| Crystal | Functional | Remark | Result |
|---|---|---|---|
| amorphous Sb38Ge21S41 | ML-r2SCAN+rVV10 | a learned potential made the glass | Young's modulus of elasticity 27.8 GPa |
| glassy 42.9Bi2O3·57.1SiO2 | ML-r²SCAN | a learned potential made the glass | total dielectric constant (electronic + ionic) 16.7 |
| Sn(100)/single-layer h-BN contact | ML-r2SCAN+rVV10 | - | unrelaxed interfacial cleavage energy 0.30 J/m^2 |
| CdSe(0001) with an ErAs overlayer | ML-r2SCAN with HSE06 band edges | this method failed a lab check; 4f levels left out | φBn -0.27 eV |